{"compound": "amorphous B62Nb38 oxide", "method": "ML-r2SCAN+rVV10", "remark": "a learned potential made the glass", "Young's modulus [GPa]": 48.8}
{"compound": "a-SnAlZnOx (Sn:Al:Zn = 52:37:11)", "method": "ML-r2SCAN+rVV10", "remark": "a learned potential made the glass", "Young's modulus [GPa]": 140}